crystal & symmetry & case & method & remark & result \\
\hline
La$_2$NiGeO$_6$ & R$\bar{3}$ & - & ML-DFT (r2SCAN) & - & electron effective mass m* 3.1 mₑ \\
rhombohedral scandium tin tantalum oxide ScSnTaO₆ & R32 & temperature: 300 & ML-DFT (r2SCAN) & - & mean κ$_{lat}$ at 300 K with no phonon–isotope scattering (r2SCAN phonon BTE) 11.6 W/mK \\
GaAs$_{0.9375}$P$_{0.0625}$/ZnS interface, strained to Si$_{0.5}$Ge$_{0.5}$ (001) & - & - & ML-HSE06 with spin–orbit coupling & this method failed a lab check & ΔE$_v$ (GaAs$_{0.9375}$P$_{0.0625}$ relative to ZnS) 1.42 eV \\
Ca11SnSb9 & Iba2 & (100) surface & ML-r2SCAN+rVV10 & - & WF 3.93 eV \\
TiRhCuSn & F$\bar{4}$3m & - & ML-DFT (r2SCAN) & - & plasma energy 1.92 eV \\
Co$_6$ZnGa$_5$ & Cmmm & - & ML-DFT (r2SCAN) & - & predicted energy band gap 0.00 eV \\
cubic ScSb(100) on orthorhombic Pd$_3$Te$_2$(021) & - & - & ML-r2SCAN+rVV10 & this method failed a lab check & work of interfacial separation 1.40 J/m² \\
hexagonal YCuO$_2$(10$\bar{1}$0) on trigonal CaMg$_2$Bi$_2$(0001) & - & - & ML-r2SCAN+rVV10 & this method failed a lab check & work of interfacial separation 0.84 J/m² \\
tetragonal AgAlSe$_2$(101) on trigonal Mg$_3$Nb$_6$O$_{11}$(11$\bar{2}$0) & - & - & ML-r2SCAN+rVV10 & this method failed a lab check & work of interfacial separation 1.44 J/m² \\
cubic GaP(110)/orthorhombic CdP$_2$(100) heterojunction & - & - & ML-r2SCAN+rVV10 with HSE06 band edges & - & ΔE$_v$ (GaP relative to CdP$_2$) 0.09 eV \\
ScRe$_2$/InAlAs$_2$(001) stack & - & - & ML-DFT (r2SCAN) & - & γ$_{int}$ 0.30 J/m² \\
TcAg on top of a-HfO$_2$ & - & - & ML-DFT (r2SCAN) & a learned potential made the glass & W$_{sep}$ (unrelaxed) 0.67 J/m² \\
Fe3Al4Ga2 & Pbam & - & ML-DFT (r2SCAN) & - & shear modulus G 75 GPa \\
crystalline W3Zr on amorphous ZrO2 with 4.5 O/nm² between them & - & - & ML-DFT (r2SCAN) & a learned potential made the glass; this method failed a lab check & effective workfunction Φ$_{eff}$ 3.88 eV \\
Al(111) on B2O3(01−11) (trigonal boria structure) & - & - & ML-r2SCAN+rVV10 with HSE06 band edges & - & electron barrier height 2.75 eV \\
UY$_2$O$_6$ (001) surface & C2/m & - & ML-r2SCAN+U+rVV10 & - & ionisation energy 6.55 eV \\
Eu$_2$InO & Cmcm & neutral V$_\text{In}$ center, In-rich chemical potentials & ML-r2SCAN+rVV10 & - & formation enthalpy 1.75 eV \\
La2Mg2Ga5Ni2Rh4 & P2/m & - & ML-DFT (PBEsol) & - & electron-phonon resistivity at 300 K 33.3 μΩ cm \\
Er$_6$Mn$_5$O$_{18}$ & P2$_1$/c & - & ML-hybrid DFT (HSE06) & - & high-frequency dielectric constant ε$_∞$ 5.97 \\
glassy AlON (43.8 at.% Al, 37.1 at.% O and 19.1 at.% N) & - & - & ML-r2SCAN+rVV10 & a learned potential made the glass & formation energy E$_f$ -2.52 eV per atom \\
Gd$_2$Mg$_2$W & Immm & - & ML-DFT (PBEsol) & - & electron-phonon resistivity at 300 K 52 μΩ cm \\
AlLaBa$_3$GeO$_8$ & Pc & - & ML-DFT (r2SCAN) & without LO-TO splitting & top zone-centre optical mode 817 1/cm \\
amorphous In64Nb22Si8Zn6 oxide & - & - & ML-r2SCAN+rVV10 & a learned potential made the glass & modulus of elasticity 98 GPa \\
YLi$_7$ & Fm$\bar{3}$m & - & ML-DFT (r2SCAN) & - & formation energy 0.05 eV per atom \\
amorphous Al35Hf28Zr23La14 oxide & - & - & ML-r2SCAN+rVV10 & a learned potential made the glass & formation energy E$_f$ -3.57 eV per atom \\
MgTa$_2$Ir$_3$Sb$_3$ & Cc & Ge$_\text{Sb}$ center, under the most favorable growth conditions for the defect & ML-r2SCAN with HSE06 band edges & further charges may be stable & E$_{form}$ (E$_F$ at midgap) 0.01 eV \\
MgNi$_4$Cd$_2$Sn (113) surface & P4/mmm & - & ML-DFT (r2SCAN) & - & WF 4.24 eV \\
cubic AgIn$_5$S$_8$ & - & La$_\text{Ag}$ center & ML-hybrid DFT (HSE06) & further charges may be stable & (+/0) level relative to the valence band maximum 0.92 eV \\
La$_5$AgTe$_4$ & Immm & - & ML-DFT (r2SCAN) & - & formation energy -1.51 eV per atom \\
Fe$_9$Ni$_{16}$Hg$_4$Bi (001) surface & P4/mmm & - & ML-r2SCAN+rVV10 & - & surface energy 0.55 J/m² \\
cementite-type Cr$_3$C(001)/trirutile ZnSb$_2$O$_6$(100) interface & - & - & ML-r2SCAN+rVV10 with HSE06 band edges & this method failed a lab check & electron barrier height -0.56 eV \\
WSi$_2$N$_4$ monolayer contacted by TiSe$_2$ & - & - & ML-r2SCAN+rVV10 & - & W$_{ad}$ (unrelaxed) 0.29 J/m² \\